crystal & symmetry & system & functional & remark & result \\
\hline
TiPtSn & F$\bar{4}$3m & H$_\text{i}$ & an ML model of the study of a defect (r2SCAN, against HSE06's band edges) & further charges may be stable & defect formation enthalpy at mid-gap E$_F$ under the growth conditions most favourable to the defect 1.62 eV \\
cation-ordered orthorhombic ZnTiN$_2$ & - & Li$_\text{Zn}$ & an ML model of the study of a defect (r2SCAN, against HSE06's band edges, with one trapped carrier's self-interaction removed) & further charges may be stable & defect formation enthalpy at mid-gap E$_F$ under the growth conditions most favourable to the defect 0.97 eV \\
K$_3$Pt$_2$O$_4$ & Cmcm & V$_\text{Pt}$, defect formation energy minimized over growth conditions & ML-r2SCAN with HSE06 band edges & further charges may be stable & ΔH$_f$ (E$_F$ = E$_{VBM}$ + E$_g$/2) 1.35 eV \\
PbSn$_2$I$_6$ & P$\bar{3}$1m & Sb$_\text{Sn}$ & an ML model of the study of a defect (r2SCAN+rVV10, against HSE06's band edges) & further charges may be stable & defect formation enthalpy at mid-gap E$_F$ under the growth conditions most favourable to the defect 0.46 eV \\
TiO$_2$ & P2$_1$/c & F$_\text{O}$, defect formation energy minimized over growth conditions & ML-r2SCAN with HSE06 band edges & further charges may be stable & ΔH$_f$ (E$_F$ = E$_{VBM}$ + E$_g$/2) -0.86 eV \\
Ca$_2$ZnN$_2$ & I4/mmm & N$_\text{Zn}$, defect formation energy minimized over growth conditions & ML-r2SCAN with HSE06 band edges & further charges may be stable & ΔH$_f$ (E$_F$ = E$_{VBM}$ + E$_g$/2) 1.84 eV \\
CuMg$_2$AlSe$_4$ & I$\bar{4}$2m & Mn$_\text{Cu}$ & an ML model of the study of a defect (r2SCAN+rVV10, against HSE06's band edges, with one trapped carrier's self-interaction removed) & further charges may be stable & defect formation enthalpy at mid-gap E$_F$ under the growth conditions most favourable to the defect 0.29 eV \\
Cs6Pb6Hf4Ge2O21 & P-31m & Ca on Cs's site & an ML model of the study of a defect (r2SCAN, against HSE06's band edges, with one trapped carrier's self-interaction removed) & further charges may be stable & defect formation enthalpy at mid-gap E$_F$ under the growth conditions most favourable to the defect 1.30 eV \\